* Sc₂O₂Se (I4/mmm), evaluated at temperature T = 300 K: ML-r²SCAN lattice thermal conductivity κ_l in the c direction 4.0 W/mK
* Sr₃Ga₂Sb₂Te₂O₉ (P6₃mc), evaluated at temperature T = 300 K: ML-r²SCAN lattice thermal conductivity κ_l in the c direction 1.45 W/mK